Surrogate-model predictions

| Compound | Theory | Remark | W_sep [J/m^2] |
|---|---|---|---|
| C2/m Ni3Sn4(001) on Pm-3m HfRu(100) | ML-r2SCAN+rVV10 | - | 3.46 |
| C49 HfGe₂(021)/cubic ZnTe(110) junction | ML-r2SCAN+rVV10 | this method failed a lab check: work of separation | 0.49 |
| face-centered cubic Au(111)/hexagonal ZrNi₃(0001) junction | ML-r2SCAN+rVV10 | - | 3.33 |
| hexagonal SrPd₅(10-10)/orthorhombic IrGe(101) junction | ML-r2SCAN+rVV10 | - | 3.12 |